Estimates, from a fitted model

compound | ML-estimated total thermal conductivity [W m⁻¹ K⁻¹]
Bi2 Br9 K3: 0.33
O15 Pr3 Tm2 V3: 3.0
Cl2 Cu1 Sb1 Se1 (Cmcm, #63): 0.9
La1 S4 Si1 Tl1: 0.8
Al1 Au1 S2: 3.5
Br4 H10 S2 Si5: 2.1
ordered Mg0.4Cd0.6Cl2: 1.6
Be0.1Zn0.9Te: 5.3
Al1 Ti2 V1: 20
Ag9 Na1 Ni2 Te7: 0.29
Fe2 S7 Si2: 3.1
Ge6 Lu4 O21 Y2: 3.7
Zn0.22Mn0.78Te: 2.8
GdRb3P2O8: 1.6
Ag2 Nb6 O18 Pr2 Se1: 1.1
F6 Os1 Sr1: 1.4
AgI0.94Br0.06: 0.23
Ce0.1Pr0.9B5.87: 63
NiGeS3: 5.1
O4 Pr2 Zn1: 2.8
BaMgSe2: 1.4
Ge0.91Sn0.09 (Fd-3m): 8
Cs2 O16 S3 W2: 1.8
Cr2 O12 Se3: 5.1